For HoAs2, the room-temperature ML-estimated thermal conductivity is 6.8 W m⁻¹ K⁻¹.
Working with Tl0.5Pd0.5? Remember its ML-estimated elastic constant C11 is 140 GPa.